These notes report only estimates from a machine-learned model of what the named methods would give, not calculations or measurements. Some random noise has been added.

Turning to the TiIr/Si(110) interface with substitutional Bi on the Si site (remark: an idealized interface), the estimated r2SCAN segregation energy (negative when the best interface site is more stable than a site inside the semiconductor) amounts to -1.4 eV.
The estimated HSE06 number for the pair binding energy (energy of the isolated neutral defects minus that of the neutral pair) of the nearest-neighbour configuration of the As-on-O substitution and the N_O substitutional defect in BeO (P63mc) is about 2.4 eV.
According to estimated r2SCAN, the interface segregation energy for a substitutional Al atom at the junction of Zr5Ge3 and Si(111) (remark: an idealized interface) equals -1.2 eV.
If you need the interfacial segregation energy for In at a site normally held by Si placed at the amorphous Al0.6Ti0.4O1.7-on-Si(001) interface (remark: an idealized interface; a learned potential made the glass), estimated r2SCAN gives -0.15 eV.
The estimated r2SCAN result for the work of separation (relaxed separated slabs minus the joined interface, per unit area, with the impurity on its preferred side) of the Cu(111)/orthorhombic perovskite-type LaScO3(100) boundary decorated with 5.8e14 Ti atoms per square centimetre (remark: not checked against measurements) is 1.9 J/m2.
Density functional theory with estimated r2SCAN puts the segregation energy (energy change on moving the dopant from inside the semiconductor to its most stable interface site) for a single P atom replacing Si located at the Si(001)/Pd5B2 (relaxed from COD 1525620) boundary (remark: an idealized interface) at -0.9 eV.
The value we adopt for the estimated HSE06 full dissociation energy (cost of separating the cluster into a vacancy and individual dopants, all neutral) of a vacancy decorated with two Al on adjacent substitutional sites in Ge (Fd-3m) is 0.9 eV.
For substitutional P on the F site immediately neighbouring one P atom in place of a host F atom in fluorite CaF2, the defect-pair binding energy (all species neutral, positive for attraction) at the estimated HSE06 level of theory is 3.5 eV.
For interstitial Mo located at the Ge(111)/Hf5Si3 (Mn5Si3 type) boundary (remark: an idealized interface), the estimated r2SCAN interface segregation energy is about -2.70 eV.
This section concerns IrO2(100) (rutile structure) coated with W(110), with H at a coverage of 1/3 ML at the boundary (remark: this method has passed no lab check, and failed one on pairs that react), whose work of adhesion (energy per area to part the interface into relaxed surfaces, leaving the impurity where the energy is lower) in estimated r2SCAN+rVV10 is 3.91 J/m2.
The work of separation (relaxed, with the impurity staying on whichever surface gives the lower energy) obtained with estimated r2SCAN+rVV10 for the Sn(100)-on-NbN(001) (rock salt structure) interface carrying an amount of N equivalent to 1.20 ML (remark: this method has passed no lab check, and failed one on pairs that react) is 0.20 J/m².
Estimated HSE06 neutral-state binding energy for the Mg-on-Ge substitution and one Co atom in an interstitial position side by side in Ge (Fd-3m): 1.5 eV.
Property: minimum segregation energy (interface minus semiconductor interior, at the most favourable site); system: Al on the Si sublattice at the plane of contact between HfGe2 and Si(001) (remark: an idealized interface); estimated r2SCAN value: -1.0 eV.
